Task: estimate the ML-r2SCAN result for V2AlC on CdZnTe2(001).
Answer: interfacial energy γ 0.8 J/m²

Q: What does ML-r2SCAN+rVV10 give for C13H20BNO2 in P-1?
A: The hole effective mass is 10 m₀.

Task: estimate the ML-r2SCAN+rVV10 result for Au(111) deposited on SrMoO4(001) (remark: this method failed a lab check).
Answer: ideal work of separation (W_sep) 0.5 J/m²

Q: What does ML-r2SCAN+U give for the (2 1 0) facet of ZnSc2O4 in Pnma?
A: The γ_surf is 1.2 J/m².

Q: What does ML-r2SCAN give for the (100) surface of Th2Ge2AsTe in P4/nmm?
A: The γ_surf is 1.0 J/m².

Q: What does ML-r2SCAN+rVV10 give for a fcc Ag(111)/Bi2S3O10(110) [C2/c] stack, fit 2 (remark: this method failed a lab check)?
A: The separation work is 0.4 J/m².

Task: estimate the ML-r2SCAN result for the (0 0 1) facet of La6RhGeP in C2.
Answer: γ_surf 0.8 J/m²

Task: estimate the ML-r2SCAN result for the (11-20) surface of LaCrN2 in R-3m.
Answer: E_vac − EF 2.4 eV

Task: estimate the ML-r2SCAN result for Th2Mg4Sn2Sb6N in R-3m.
Answer: G 25 GPa

Task: estimate the ML-r2SCAN result for Mg3Mo in Pmma.
Answer: G 35 GPa

Task: estimate the ML-r2SCAN result for BiGaTiO5 in C2/c.
Answer: average electron effective mass 1.3 m₀

Task: estimate the ML-r2SCAN+rVV10 result for a 1T-PdTe2(0001)/cubic SrTiO3(110) stack (remark: this method failed a lab check).
Answer: separation work 0.4 J/m²

Q: What does ML-r2SCAN+rVV10 with HSE06 band edges give for orthorhombic SiS2(110) on top of tetragonal InGaSb2(001) [zincblende (100)]?
A: The valence band offset of SiS2 with respect to InGaSb2 is -3.0 eV.

Task: estimate the ML-r2SCAN+rVV10 result for Pd(001) deposited on TiO2-terminated SrTiO3(001) (remark: this method failed a lab check).
Answer: ideal work of separation (W_sep) 1.5 J/m²

Q: What does ML-r2SCAN give for the (10-11) facet of TbGa6Sn6 in P6/mmm?
A: The γ_surf is 0.5 J/m².

Q: What does ML-r2SCAN+rVV10 give for a Td-MoTe2 contact to 1L-SnS?
A: The work per unit area to rigidly separate the interface is 0.3 J/m².